Machine-learning estimates, not calculations

Calculations on Ca on Sc's site next to interstitial H in bixbyite Sc2O3 with ML-estimated HSE06 yield a binding energy of the pair in charge state -2 of -0.19 eV.
Calculations on As at an O site paired with Ge substituting for Y in cubic Y2O3 (space group Ia-3) with ML-predicted HSE06 yield a binding energy (positive if they attract) (As_O(+5) + Ge_Y(+1) → As_O–Ge_Y(+6)) of 0.41 eV.
Calculations on substitutional Hf on the Al site with As occupying one O site as its nearest neighbour in corundum (Al2O3) with surrogate HSE06 yield a defect-pair binding energy for As_O(+1) + Hf_Al(+1) → As_O–Hf_Al(+2) of 0.08 eV.
Calculations on Sn in place of one Si atom paired with Y on the Si site in α-quartz SiO2 (space group P3221) with ML-HSE06 yield an energy gain upon Sn_Si(-1) + Y_Si(-1) → Sn_Si–Y_Si(-2) of -0.99 eV.
Calculations on the Ba_Hf-Na_i pair in monoclinic HfO2 (space group P21/c) with ML-predicted HSE06 yield a binding energy (positive if they attract) (between neutral defects) of 4.42 eV.
Calculations on O substituting for Si next to S in place of one C atom in 3C-SiC (space group F-43m) with ML-HSE06 yield an association energy for O_Si(0) + S_C(+2) + e⁻ → O_Si–S_C(+1) of 2.29 eV.
Calculations on substitutional calcium on the gallium site paired with interstitial vanadium in β-Ga2O3 with ML-HSE06 hybrid DFT yield a binding energy (positive if they attract) (between neutral defects) of 3.88 eV.
Calculations on a nearest-neighbor pair of Ca on the Ga site and As in place of one Ga atom in zinc-blende GaAs with ML-HSE06 yield a binding energy (attraction positive) for As_Ga(0) + Ca_Ga(-1) → As_Ga–Ca_Ga(-1) of 0.17 eV.